Output of a DFT surrogate for known or invented materials (not first-principles results)

crystal  space group  system  functional  E_surf [J m-2]
Ti₁₀TaV₁₇S₄₈  C2/m, No. 12  (100) face  ML-r2SCAN  0.46
Sc₂Ni₉Sb₄Pd₉  P4/mmm, No. 123  (101) face  ML-r2SCAN+rVV10  1.74
rubidium hexafluorophosphate (RbPF₆)  R3̄, No. 148  (145̄0) face  ML-r2SCAN  0.15
La₄Ru₂Ag  Cc, No. 9  (110) face  ML-r2SCAN  0.79